This document contains no calculations or measurements, only machine-learned estimates of what each named method would give. Some random noise has been added.

As for the Fe_i defect at the interface between Au and SiGe(001) (remark: an idealized interface), the segregation energy (energy change on moving the dopant from inside the semiconductor to its most stable interface site) with ML-r2SCAN comes out at about -1.3 eV.
What does ML-HSE06 give for the neutral-state binding energy of the Pt_Al substitutional defect and substitutional O on the N site on neighbouring sites in AlN (P63mc)? 1.90 eV.
What does ML-r2SCAN give for the energy of segregation (dopant at the optimal interface site minus dopant in the semiconductor) of a single Al interstitial at the buried interface of amorphous Hf0.5Zr0.5O1.45N0.36-covered Si(001) (remark: an idealized interface; a learned potential made the glass)? -3.7 eV.
With the ML-r2SCAN functional, the segregation energy per dopant atom for the CuAl2/Si(001) interface with an extra Hf atom between lattice sites (remark: an idealized interface) works out to -2.8 eV.
System: one H atom in an interstitial position at the boundary between Ge(110) and a film of HfSi (remark: an idealized interface); functional: ML-r2SCAN; best-site segregation energy (interface minus semiconductor interior): -1.89 eV.
Property: binding energy (separated minus paired, all defects neutral); system: the Ta_Si substitutional defect next to Ba on a host lattice site in silicon; ML-HSE06 value: about 3.6 eV.
Method: ML-r2SCAN; property: work of separation (relaxed, with the impurity staying on whichever surface gives the lower energy); structure: TiN(001)/Ni2B(101) (CuAl2 structure) with Si at a dose of 8.8e14 cm^-2 between film and substrate (remark: not checked against measurements); value: 0.5 J/m2.
We consider an extra Hf atom between lattice sites in the interfacial region of LaIr2/Si(110) (remark: an idealized interface), for which the ML-r2SCAN interface segregation energy (lowest-energy interface site minus semiconductor bulk site) is -2.6 eV.
The value we adopt for the ML-HSE06 association energy (energy released on pairing, with all species neutral) of the Pt interstitial with one Co atom in place of a host Ge atom as its nearest neighbour in Ge (Fd-3m) is about 1.5 eV.
In the case of the Cu_i defect captured by the V_Ge defect in SiGe, ordered as zinc blende (the real alloy is random) (remark: all defects neutral), the pair binding energy from ML-HSE06 is 3.20 eV.
The separation energy per unit area (after relaxation, impurity kept on the side that minimizes the energy) for the Ir(001)/corundum-type Al2O3(0001) boundary decorated with 1.0e15 H atoms per square centimetre (remark: this method failed a lab check: a work of adhesion's change between two substrates), according to ML-r2SCAN+rVV10, is 0.74 J/m².
When a pair of adjacent defects in silicon comprising the Li_i defect and an extra Co atom between lattice sites is treated with ML-HSE06, the neutral-pair binding energy (positive when the pair is more stable than its separate neutral parts) is about 1.4 eV.
In the case of the 1NN complex of a single Hf atom replacing Cd with interstitial Li in zinc-blende CdTe, the pairing energy (isolated neutral defects minus neutral pair, positive if bound) from ML-HSE06 is 0.0 eV.
According to ML-HSE06, the binding energy (separated minus paired, all defects neutral) for Ru substituting for Si in the first coordination shell of Mn on the Ge sublattice in SiGe equals about 1.16 eV.
The ML-HSE06 prediction for the pair binding strength (energy by which the neutral pair lies below its separate neutral constituents) of the Au interstitial as a nearest neighbour of S at a site normally held by Ge in Ge (Fd-3m) is 1.6 eV.
Method: ML-HSE06; property: pairwise binding energy; structure: an interstitial Al atom directly beside a single S interstitial in Ge (Fd-3m) (remark: all defects neutral); value: about 1.4 eV.
